Machine-learning estimates, not calculations

wurtzite GaN, Zr_Ga-N_i complex by ML-estimated HSE06 -> binding energy with pair and constituents neutral 2.11 eV
wurtzite ZnO, vacancy-assisted As on O sites (with V_O) in charge state -1 by estimated r2SCAN -> migration enthalpy 2.81 eV
HfO2 in Pca21, N on O's site next to interstitial Be by surrogate HSE06 (remark: shallow levels aren't counted) -> thermodynamic charge transition level (+7/+5) from the valence band 0.83 eV
diamond cubic Si, interstitial Cl next to interstitial Cr by surrogate HSE06 -> reaction energy gain for Cl_i(0) + Cr_i(0) → Cl_i–Cr_i(0) 1.07 eV
GeO2 in P42/mnm, N interstitial in the +3 charge state, rutile by ML-predicted r2SCAN -> hopping barrier for long-range diffusion 1.19 eV
ZnS, Cl in interstitial configuration, q = +3, zinc-blende by ML-estimated r2SCAN -> energy barrier for diffusion (excluding formation) 1.38 eV
zinc-blende InP in F-43m, Cl_P substitutional defect and an extra H atom between lattice sites side by side by estimated HSE06 (remark: shallow levels aren't counted) -> transition level above valence band (+3/+1) 0.36 eV
zircon, ZrSiO4, interstitial Ta atom carrying total charge 0 by ML-r2SCAN -> migration barrier 0.65 eV
CoSi2 in Fm-3m, Se migration by the vacancy mechanism, fluorite-type, on Si's site, paired with a vacancy of Si by estimated r2SCAN -> migration enthalpy 2.18 eV
4H-SiC in P63mc, Sb substituting for Si and Se substituting for Si side by side by ML-predicted HSE06 (remark: shallow levels aren't counted) -> E_C − ε(+3/+2) 1.73 eV
Ag in Fm-3m, Re hopping via vacancies, fcc, on Ag's site, paired with a vacancy of Ag by surrogate r2SCAN -> energy barrier for diffusion (excluding formation) 0.99 eV
monoclinic ZrO2, H atom at an interstitial site beside a Mn_Zr substitution by surrogate HSE06 -> stabilization energy of the pair in Mn_Zr(+2) + H_i(+1) → Mn_Zr–H_i(+3) -0.16 eV
C in Fd-3m, Fe on interstitial sites, q = 0, diamond-cubic by ML-predicted r2SCAN -> migration barrier 1.97 eV
β-Ga2O3, Li on Ga's site next to interstitial Cu by estimated HSE06 -> defect-pair binding energy for Li_Ga(-1) + Cu_i(+2) → Li_Ga–Cu_i(+1) 2.34 eV
SiGe, ordered as zinc blende (the real alloy is random), Pt_Ge-F_i pair by ML-estimated HSE06 (remark: shallow levels aren't counted) -> (+1/-1) level measured from the valence band maximum 0.36 eV
zinc-blende GaAs, single C interstitial with Ga substituting for As as its nearest neighbour by ML-HSE06 -> charge-conserving binding energy for Ga_As(-2) + C_i(0) → Ga_As–C_i(-2) 0.9 eV